Machine-learning estimates, not calculations

Q: What does ML-predicted HSE06 give for the La_Ti-Na_Ti pair in rutile TiO2?
A: The Fermi-level-dependent binding energy at mid-gap is -0.11 eV.